Neural-network predictions for real and hypothetical materials

Formula; Functional; Remark; Mass density (ρ) [g cm⁻³]
glassy Hf18.2La14.9Al3.3O63.6; ML-r2SCAN+rVV10; a learned potential made the glass; 7.55
amorphous Co88Y6W6; ML-r2SCAN; a learned potential made the glass; 9.25